Surrogate-model predictions

{"formula": "YB2 (10-11) on top of NbP (001)", "xc": "estimated r2SCAN+rVV10", "interfacial work of separation [J/m²]": 3.52}